Learned estimates of DFT results (not first-principles results).

TbNiGa4 (Cmcm)
functional: ML-DFT-PBEsol
electrical resistivity at 300 K: 22 μΩ cm